Values estimated by a neural network for possibly hypothetical materials:

With ML-r2SCAN+rVV10, we obtain for I41/amd MoB(001) on P63/mmc Zr2N2S(0001), fit 2 (remark: this method failed a lab check) a work of separation (WoS) of 2.0 J/m². Calculations on a tetragonal ZnF2(110)/fergusonite PrNbO4(010) stack with ML-r2SCAN+rVV10 (remark: this method failed a lab check) yield a work of separation (WoS) of 0.9 J/m².